{"compound": "(11-1) monoclinic Ho5Rh2O12 surface", "space_group": "C2/m", "method": "ML-r2SCAN", "surface energy [J/m²]": 1.21}
{"compound": "Rh3Hf/amorphous Al2O3 interface, with 4.5 O/nm² at the interface", "method": "ML-r2SCAN", "remark": "a learned potential made the glass; this method failed a lab check", "effective work function [eV]": 5.07}
{"compound": "MgAl/amorphous Al2O3 interface", "method": "ML-r2SCAN", "remark": "a learned potential made the glass", "unrelaxed work of separation [J/m²]": 1.66}
{"compound": "Sb(0001)/rock salt-structured KCl(001) stack", "method": "ML-r²SCAN+rVV10 with HSE06 band edges", "electron barrier [eV]": 3.60}
{"compound": "tetragonal LiAg7Zn16Al8O32", "space_group": "I-42m", "method": "ML-r2SCAN", "static permittivity": 9.1}
{"compound": "InxGa1−xAs (x = 0.6875)/InxGa1−xP (x = 0.3125) interface, coherently strained to (001)-oriented GaAs", "method": "ML-HSE06+SOC", "remark": "this method failed a lab check", "hole barrier from the first layer into the second [eV]": 0.64}
{"compound": "amorphous Ta59Si29Y12 oxynitride with 40% N", "method": "ML-r2SCAN", "remark": "a learned potential made the glass", "formation energy [eV/atom]": -2.19}
{"compound": "cubic MgCoIrSn", "space_group": "F-43m", "method": "ML-r2SCAN", "plasma frequency [eV]": 4.03}